Surrogate-model predictions

CuAu (110)/NiCl2 (0001) by ML-estimated r2SCAN+rVV10 (remark: this method failed a lab check: work of separation) -> separation work 0.4 J m⁻²
TaC (100)/ZrTe3 (10-1) by ML-estimated r2SCAN+rVV10 -> separation work 1 J m⁻²
NaCl (100)/VFeSb (110) by ML-estimated r2SCAN+rVV10 -> separation work 0.4 J m⁻²
Pnma PdSi(011) on Cmcm ScGe(111) by ML-estimated r2SCAN+rVV10 -> separation work 2 J m⁻²
K (110)/RbLuO2 (0001) by ML-estimated r2SCAN+rVV10 (remark: this method failed a lab check: work of separation) -> separation work 0.1 J m⁻²
Ag (100)/AlB2 (0001) by ML-estimated r2SCAN+rVV10 -> separation work 2.3 J m⁻²
Fe(110) on NiSi(210) (MnP structure) by ML-estimated r2SCAN+rVV10 (remark: this method has passed no lab check, and failed one on pairs that react) -> ideal work of separation (W_sep) 3.6 J m⁻²
Fe (110) on Mo-ended SrMoO3 (001) by ML-estimated r2SCAN+rVV10 (remark: this method has passed no lab check, and failed one on pairs that react) -> ideal work of separation (W_sep) 2.8 J m⁻²
Ti3AlC (111)/PrB6 (111) by ML-estimated r2SCAN+rVV10 -> separation work 3.9 J m⁻²
Mg (0001)/cubic PbTiO3 (110) by ML-estimated r2SCAN+rVV10 (remark: this method failed a lab check: work of separation) -> separation work 1.9 J m⁻²
Al(001) on Ti-ended Ti3AlC2(0001) (312 MAX structure) by ML-estimated r2SCAN+rVV10 (remark: this method has passed no lab check, and failed one on pairs that react) -> ideal work of separation (W_sep) 4 J m⁻²
TaB2 (10-11)/As2Se3 (010) by ML-estimated r2SCAN+rVV10 (remark: this method failed a lab check: work of separation) -> separation work 0.5 J m⁻²
Fm-3m SnF3(111) on P63/mmc MoTe2(0001) by ML-estimated r2SCAN+rVV10 -> separation work 0.2 J m⁻²
ZrSi2 (021)/HfSe3 (001) by ML-estimated r2SCAN+rVV10 (remark: this method failed a lab check: work of separation) -> separation work 0.8 J m⁻²
LiO (10-12)/Sr4P2O (001) by ML-estimated r2SCAN+rVV10 -> separation work 1.3 J m⁻²
Pt3Si (110)/Hf (10-11) by ML-estimated r2SCAN+rVV10 -> separation work 5.2 J m⁻²
Sb (0001) on MoO2 (−101) by ML-estimated r2SCAN+rVV10 (remark: this method has passed no lab check, and failed one on pairs that react) -> ideal work of separation (W_sep) 0.3 J m⁻²
Pm-3m LaPb3(111) on P21/m Pt6Si5(001) by ML-estimated r2SCAN+rVV10 -> separation work 2.4 J m⁻²
LuMg (111)/Mo2C (010) by ML-estimated r2SCAN+rVV10 -> separation work 4.1 J m⁻²
Cmcm Hf3AlN(001) on I4/mmm Li2CN2(101) by ML-estimated r2SCAN+rVV10 (remark: this method failed a lab check: work of separation) -> separation work 1 J m⁻²
Pt3Ge (112)/ZrW2 (110) by ML-estimated r2SCAN+rVV10 -> separation work 5.9 J m⁻²
YPt2 (110)/MoO3 (100) by ML-estimated r2SCAN+rVV10 (remark: this method failed a lab check: work of separation) -> separation work 2.3 J m⁻²
Pnnm CrB4(001) on Pm-3m ThTe(110) by ML-estimated r2SCAN+rVV10 -> separation work 2.7 J m⁻²
TiN (100)/RbYS2 (10-14) by ML-estimated r2SCAN+rVV10 (remark: this method failed a lab check: work of separation) -> separation work 0.6 J m⁻²
P4/mmm CoPt(001) on Fm-3m CaO(100) by ML-estimated r2SCAN+rVV10 (remark: this method failed a lab check: work of separation) -> separation work 1 J m⁻²
Pm-3m ErMg(111) on I4/mcm CoSn2(100) by ML-estimated r2SCAN+rVV10 -> separation work 2.7 J m⁻²
PaAs (100)/YCuS2 (100) by ML-estimated r2SCAN+rVV10 (remark: this method failed a lab check: work of separation) -> separation work 1.1 J m⁻²
HgIn (01-12)/TiN (100) by ML-estimated r2SCAN+rVV10 -> separation work 1.1 J m⁻²
Pd3S (110)/body-centered cubic W (100) by ML-estimated r2SCAN+rVV10 -> separation work 4.7 J m⁻²
Pm-3m YPd3(110) on Pm-3m Sc3InN(100) by ML-estimated r2SCAN+rVV10 -> separation work 3.2 J m⁻²
Fd-3m YIr2(100) on I4/mmm Sr4As2O(001) by ML-estimated r2SCAN+rVV10 (remark: this method failed a lab check: work of separation) -> separation work 1.7 J m⁻²
TmAu (111)/BaAgSb (0001) by ML-estimated r2SCAN+rVV10 (remark: this method failed a lab check: work of separation) -> separation work 1.2 J m⁻²